Output of a DFT surrogate

According to ML-DFT-r2SCAN, LiBa2Ga5O10 in C2/m has a low-frequency dielectric constant of 12.
According to ML-r2SCAN+rVV10, a tetragonal Si₃Ge(110) [diamond structure (100)]/tetragonal tin dioxide (100) junction, fit 3 (remark: this method failed a lab check) has an ideal work of separation (W_sep) of 2.2 J m-2.
According to ML-DFT-r2SCAN, AcIr2Al9 in P6/mmm has an E_form of -0.6 eV atom⁻¹.
At the ML-r2SCAN+rVV10 with HSE06 band edges level, W(110) on Li2O(110) (antifluorite structure) shows an n-SBH of 2.9 eV.
At the ML-DFT-r2SCAN level, Ca₃F₁₈Li₄Na₈ in P3₁21, no. 152 shows an optical dielectric constant of 1.9.
According to ML-DFT-HSE06, an antimony-for-bismuth substitution (Sb_Bi) in Bi₂Mg₄O₉ in P3̄c1, no. 165 (remark: further charges may be stable) has a (+/0) CTL above the VBM of 0.5 eV.
According to ML-DFT-r2SCAN, PdPtP in Pnma has a bulk modulus of 182 GPa.
At the ML-DFT-HSE06 level, LaS₃Tl₃ in R3̄, no. 148 shows an optical dielectric constant of 6.9.